Si0.5B0.5O1.167N0.389 glass
functional: ML-DFT (r2SCAN)
remark: a learned potential made the glass
static dielectric constant: 4.26

(Na2O)0.333(SiO2)0.36(CaO)0.307 glass
functional: ML-DFT (r2SCAN)
remark: a learned potential made the glass
static dielectric constant: 8.3

amorphous Nb37Si33C17La13 oxide
functional: ML-DFT (r2SCAN)
remark: a learned potential made the glass
static dielectric constant: 11.3

amorphous Ir54In46 oxynitride with 16% N
functional: ML-DFT (r2SCAN)
remark: a learned potential made the glass
static dielectric constant: 17.8

(In2O3)0.427(Ga2O3)0.185(ZnO)0.387 glass
functional: ML-DFT (r2SCAN)
remark: a learned potential made the glass
static dielectric constant: 14.6

(In2O3)0.333(SiO2)0.29(GeO2)0.261(Ga2O3)0.116 glass
functional: ML-DFT (r2SCAN)
remark: a learned potential made the glass
static dielectric constant: 11.0

Ge50Sb33Te17 glass
functional: ML-DFT (r2SCAN)
remark: a learned potential made the glass
static dielectric constant: 32.5

amorphous 94.7HfO2–5.3Ta2O5 (mol%)
functional: ML-DFT (r2SCAN)
remark: a learned potential made the glass
static dielectric constant: 19.4

(TiO2)0.675(B2O3)0.325 glass
functional: ML-DFT (r2SCAN)
remark: a learned potential made the glass
static dielectric constant: 13.1

Ta0.53Ga0.43Y0.04O0.812N0.812 glass
functional: ML-DFT (r2SCAN)
remark: a learned potential made the glass
static dielectric constant: 19.5

amorphous Nb75Bi16La9 oxide
functional: ML-DFT (r2SCAN)
remark: a learned potential made the glass
static dielectric constant: 25.3

(HfO2)0.684(P2O5)0.191(Al2O3)0.099(Sc2O3)0.026 glass
functional: ML-DFT (r2SCAN)
remark: a learned potential made the glass
static dielectric constant: 11.0

amorphous Te51Bi49 oxide
functional: ML-DFT (r2SCAN)
remark: a learned potential made the glass
static dielectric constant: 26.0

amorphous Hf55C34Sr11 oxide
functional: ML-DFT (r2SCAN)
remark: a learned potential made the glass
static dielectric constant: 13.0

(Y2O3)0.389(HfO2)0.611 glass
functional: ML-DFT (r2SCAN)
remark: a learned potential made the glass
static dielectric constant: 19.1

Si0.87Zr0.13O0.38N1.08 glass
functional: ML-DFT (r2SCAN)
remark: a learned potential made the glass
static dielectric constant: 9.5

a-SiPNbON (30.4 at.% Si, 4.7 at.% P, 4.3 at.% Nb, 14.5 at.% O and 46 at.% N)
functional: ML-DFT (r2SCAN)
remark: a learned potential made the glass
static dielectric constant: 9.2

Bi82Si18 glass
functional: ML-DFT (r2SCAN)
remark: a learned potential made the glass
static dielectric constant: 29.9

(SnO2)0.467(Ga2O3)0.198(GeO2)0.335 glass
functional: ML-DFT (r2SCAN)
remark: a learned potential made the glass
static dielectric constant: 11.9

(Al2O3)0.342(WO3)0.349(SiO2)0.309 glass
functional: ML-DFT (r2SCAN)
remark: a learned potential made the glass
static dielectric constant: 6.83

(HfO2)0.895(Ta2O5)0.105 glass
functional: ML-DFT (r2SCAN)
remark: a learned potential made the glass
static dielectric constant: 19.3

amorphous La46Nb44Al10 oxide
functional: ML-DFT (r2SCAN)
remark: a learned potential made the glass
static dielectric constant: 21.4

(ZnO)0.674(La2O3)0.07(SnO2)0.128(HfO2)0.128 glass
functional: ML-DFT (r2SCAN)
remark: a learned potential made the glass
static dielectric constant: 16.5

(SiO2)0.369(HfO2)0.349(ZrO2)0.256(Y2O3)0.026 glass
functional: ML-DFT (r2SCAN)
remark: a learned potential made the glass
static dielectric constant: 12.7